ML-r2SCAN+rVV10 with HSE06 band edges gives P63/mmc Ti2AlC(0001) on F-43m HfPdSn(100) (remark: this method failed a lab check) an electron barrier of 0.26 eV. ML-r2SCAN meta-GGA gives the neutral oxygen vacancy (V_O) in Sr3(AsO4)2 in R-3m (in the oxygen-rich limit) a defect formation energy of 2.85 eV. ML-r2SCAN+rVV10 with HSE06 band edges predicts that hexagonal SrIn2P2 (0001) with a tetragonal TiAlN2 (001) [rock salt (100)] overlayer (remark: this method failed a lab check) has an electron barrier of 0.87 eV. ML-r2SCAN+rVV10 with HSE06 band edges predicts that Bi(0001) on NaCl(001) (rock salt structure) has an electron barrier of 3.16 eV. ML-r2SCAN+rVV10 gives CsTa3Te3 in P63/m an energy of formation of -0.56 eV per atom. ML-r2SCAN with HSE06 band edges predicts that lithium at the mercury position (Li_Hg) in SrHgO2 in P1 (at the defect's most favorable μ limit) (remark: further charges may be stable) has a formation energy with Fermi level in mid gap of 0.98 eV. ML-r2SCAN meta-GGA predicts that the neutral nitrogen vacancy (V_N) in Hf5Sn3N8 in Cmce (in the nitrogen-rich limit) has a defect formation energy of 2.44 eV. ML-r2SCAN+rVV10 predicts that non-crystalline AlSiBaOxNy (Al:Si:Ba = 59:35:6, O:N = 66:34) (remark: a learned potential made the glass) has a density of 3.19 g/cm³.